{"compound": "SnIn5Pt3", "space_group": "C2/c", "system": "(10-1)-oriented surface", "method": "ML-r²SCAN", "work function [eV]": 4.35}
{"compound": "K(110) [Im-3m]/Sb2S3(101) [Pnma] interface", "method": "ML-r²SCAN+rVV10 with HSE06 band edges", "remark": "this method failed a lab check", "φBn [eV]": 0.16}
{"compound": "RuCoZr2Ca2O6", "space_group": "P4/nmm", "method": "ML-HSE", "predicted band gap Eg [eV]": 0.00}
{"compound": "NbN", "space_group": "I4_1md", "method": "ML-HSE", "high-frequency dielectric constant": 20.4}
{"compound": "glassy Si0.8Mg0.2O1.617N0.122", "method": "ML-r²SCAN", "remark": "a learned potential made the glass", "formation energy E_f [eV atom⁻¹]": -2.75}
{"compound": "MgGeO3", "space_group": "Cmcm", "system": "hydrogen interstitial", "method": "an ML model of the study of a defect (r²SCAN, against HSE06's band edges, with one trapped carrier's self-interaction removed)", "remark": "further charges may be stable", "defect formation energy at mid-gap under the most favorable growth conditions [eV]": 0.57}
{"compound": "glassy 49ZnO·21SnO2·18SrO·12ZrO2", "method": "ML-r²SCAN+rVV10", "remark": "a learned potential made the glass", "ρ [g/cm³]": 5.60}
{"compound": "melt-quenched amorphous Fe58Hf27P15", "method": "ML-r²SCAN", "remark": "a learned potential made the glass", "ρ [g/cm³]": 9.96}
{"compound": "YIr2(100) [Fd-3m]/Ca5P3O12F(0001) [P6_3/m] interface", "method": "ML-r²SCAN+rVV10 with HSE06 band edges", "remark": "this method failed a lab check", "φBn [eV]": 2.73}
{"compound": "ScCuBaS3", "space_group": "Cmcm", "method": "ML-r²SCAN and r²SCAN+rVV10", "high-frequency dielectric constant": 6.85}
{"compound": "glassy Ge22As18Te31S29", "method": "ML-r²SCAN+rVV10", "remark": "a learned potential made the glass", "ρ [g/cm³]": 4.33}
{"compound": "InAs(001) with a Sb overlayer", "method": "ML-r²SCAN", "interface energy [J/m²]": 0.54}
{"compound": "YVO4(100) [I4_1/amd]/Ge2N2Te(100) [Cmc2_1]", "method": "ML-r²SCAN+rVV10", "remark": "this method failed a lab check", "separation work [J/m²]": 1.02}
{"compound": "crystalline Ta3Ni on a-HfO2, with 2 interfacial O atoms per nm²", "method": "ML-r²SCAN", "remark": "a learned potential made the glass; this method failed a lab check", "EWF [eV]": 3.89}
{"compound": "Cu with N in solid solution (850 K)", "method": "ML-r²SCAN", "Gibbs free energy of grain boundary segregation [eV]": -0.57}
{"compound": "V3Ti2C4", "space_group": "C2/m", "system": "neutral carbon vacancy, μ_C at the C-rich limit", "method": "ML-r²SCAN", "formation energy E_f [eV]": 1.17}
{"compound": "melt-quenched amorphous W65Ba35", "method": "ML-r²SCAN", "remark": "a learned potential made the glass", "ρ [g/cm³]": 9.15}
{"compound": "Rb3La5TeSe6S2", "space_group": "C2", "method": "ML-r²SCAN+rVV10", "predicted band gap Eg [eV]": 2.13}
{"compound": "melt-quenched amorphous Zr50Co20C30 (mass density 1.954 g cm⁻³)", "method": "ML-r²SCAN+rVV10", "remark": "a learned potential made the glass", "E [GPa]": 121}
{"compound": "WZr2O7", "space_group": "C2", "method": "ML-r²SCAN+rVV10", "enthalpy of formation [eV atom⁻¹]": -3.15}
{"compound": "Te3SeO8", "space_group": "P-1", "system": "interchange of one O atom and one Se atom, charge: 0", "method": "ML-r²SCAN+rVV10", "site-exchange energy for two neighboring atoms [eV]": 6.17}
{"compound": "TlAs4O6Br", "space_group": "P6/mmm", "method": "ML-r²SCAN+rVV10", "mh* [m0]": 1.22}
{"compound": "LiYGeO4", "space_group": "P21/c", "method": "ML-r²SCAN", "remark": "without LO-TO splitting", "highest optical phonon frequency at Γ [1/cm]": 830}
{"compound": "InGeSiP", "space_group": "R3m", "method": "ML-r²SCAN+rVV10", "rigidity modulus [GPa]": 45.3}